Machine-learning estimates, not calculations

{"formula": "4H-silicon carbide", "case": "interstitial P (P(i)) diffusion, 1+ charge state", "xc": "surrogate HSE06 hybrid DFT", "migration barrier [eV]": 1.57}